# Surrogate-model predictions for possibly hypothetical materials (not simulated directly)

Al₆TaTi in P4/mmm | ML-r2SCAN | lowest of the three principal unscreened plasma energies: 2.6 eV
Ba2PH in P21/c | ML-HSE06 | estimated E_gap with SO coupling: 1.9 eV
NbVGe4 in C2/m | ML-r2SCAN | transverse sound velocity: 3.9 km/s
Cd₉Mg₆S₃Se₂Te₁₀ in Cc, T = 300 K | ML-r2SCAN+rVV10 | heat capacity at constant volume (C_v): 1.3 MJ/(m³ K)